Estimated by a model fitted to DFT

ML-predicted r2SCAN+rVV10 run on GdSb(100) grown on Ir(100) finished: ideal work of separation = 3.4 J/m2
ML-predicted r2SCAN+rVV10 run on Pmmn Cu3Sn(001) on I4/mmm Pt2Si(100) finished: ideal work of separation = 2.36 J/m2